Estimated by a model fitted to DFT

ML-r²SCAN+rVV10 predicts that rhombohedral TlBiTe₂(0001) with a hexagonal Ti₂AlC(0001) overlayer (remark: this method failed a lab check: work of separation) has an ideal work of separation (W_sep) of 2.39 J m-2. ML-r²SCAN+rVV10 gives P63/mmc Be(0001) on P63/mmc Os(10-11) an ideal work of separation (W_sep) of 5.29 J m-2.